| compound | theory | remark | n-SBH [eV] |
|---|---|---|---|
| monolayer MoSi2N4 on Cu(100) | ML-r2SCAN+rVV10 with HSE06 band edges | this method failed a lab check | 0.13 |
| 1L WSe2 contacted by RuO2(110) | ML-r2SCAN+rVV10 with HSE06 band edges | this method failed a lab check | 1.63 |
| 1L ZrNCl contacted by AuIn2(111) | ML-r2SCAN+rVV10 with HSE06 band edges | this method failed a lab check | 0.16 |
| 1L Bi2Te3 contacted by TiTe2 | ML-r2SCAN+rVV10 with HSE06 band edges | this method failed a lab check | -0.08 |
| 1L WSSe (S side down) contacted by TiC(100) | ML-r2SCAN+rVV10 with HSE06 band edges | this method failed a lab check | 0.58 |
| 1L GaTe contacted by MoSi2(110) | ML-r2SCAN+rVV10 with HSE06 band edges | this method failed a lab check | 0.49 |
| 1L PbI2 contacted by TiN(100) | ML-r2SCAN+rVV10 with HSE06 band edges | this method failed a lab check | -0.59 |
| monolayer SnSe on PtTe | ML-r2SCAN+rVV10 with HSE06 band edges | this method failed a lab check | 1.23 |
| monolayer HfSe2 on AuIn2(111) | ML-r2SCAN+rVV10 with HSE06 band edges | this method failed a lab check | 0.21 |
| monolayer BiOBr on Sb(0001) | ML-r2SCAN+rVV10 with HSE06 band edges | this method failed a lab check | -0.19 |
| 1L MoS2 contacted by TaN(100) | ML-r2SCAN+rVV10 with HSE06 band edges | this method failed a lab check | 0.38 |
| monolayer BiOBr on Ta(110) | ML-r2SCAN+rVV10 with HSE06 band edges | this method failed a lab check | -0.63 |
| 1L SnO contacted by VTe2 | ML-r2SCAN+rVV10 with HSE06 band edges | this method failed a lab check | 2.52 |
| monolayer MoSi2N4 on Zn(10-10) | ML-r2SCAN+rVV10 with HSE06 band edges | this method failed a lab check | 0.55 |
| 1L GaSe contacted by CoSi2(111) | ML-r2SCAN+rVV10 with HSE06 band edges | this method failed a lab check | 1.76 |
| monolayer MoSi2N4 on TaN(100) | ML-r2SCAN+rVV10 with HSE06 band edges | this method failed a lab check | -0.15 |
| monolayer arsenene on Ga(010) | ML-r2SCAN+rVV10 with HSE06 band edges | this method failed a lab check | 0.72 |
| 1L SnSe2 contacted by PdTe2 | ML-r2SCAN+rVV10 with HSE06 band edges | this method failed a lab check | 0.17 |
| 1L PbI2 contacted by Ta(111) | ML-r2SCAN+rVV10 with HSE06 band edges | this method failed a lab check | -0.10 |
| 1L WS2 contacted by graphite | ML-r2SCAN+rVV10 with HSE06 band edges | this method failed a lab check | 0.71 |
| 1L GaS contacted by RhTe2 | ML-r2SCAN+rVV10 with HSE06 band edges | this method failed a lab check | 1.34 |
| monolayer WSSe (S side down) on TaC(100) | ML-r2SCAN+rVV10 with HSE06 band edges | this method failed a lab check | 0.19 |
| monolayer Bi2Se3 on CuZn(110) | ML-r2SCAN+rVV10 with HSE06 band edges | this method failed a lab check | -0.81 |
| monolayer SnS2 on Ta2Se | ML-r2SCAN+rVV10 with HSE06 band edges | this method failed a lab check | 0.20 |
| 1L HfSe2 contacted by HfSiS | ML-r2SCAN+rVV10 with HSE06 band edges | this method failed a lab check | 0.25 |
| 1L MoSSe (S side down) contacted by V(110) | ML-r2SCAN+rVV10 with HSE06 band edges | this method failed a lab check | 0.77 |
| 1L antimonene contacted by Ag(100) | ML-r2SCAN+rVV10 with HSE06 band edges | this method failed a lab check | 0.64 |
| monolayer Bi2Se3 on Pd(100) | ML-r2SCAN+rVV10 with HSE06 band edges | this method failed a lab check | -0.47 |
| 1L MoSSe (Se side down) contacted by Zr(0001) | ML-r2SCAN+rVV10 with HSE06 band edges | this method failed a lab check | 0.74 |
| 1L SnS2 contacted by graphite | ML-r2SCAN+rVV10 with HSE06 band edges | this method failed a lab check | 0.25 |
| 1L PdS2 contacted by Ni(100) | ML-r2SCAN+rVV10 with HSE06 band edges | this method failed a lab check | 0.80 |
| 1L PdS2 contacted by WSi2(110) | ML-r2SCAN+rVV10 with HSE06 band edges | this method failed a lab check | 0.72 |